Estimates from a network trained on simulations for known or invented materials (not calculations)

Task: estimate the ML-DFT (r2SCAN) result for YSn$_3$ on top of InP(001).
Answer: interfacial energy σ -0.1 J/m2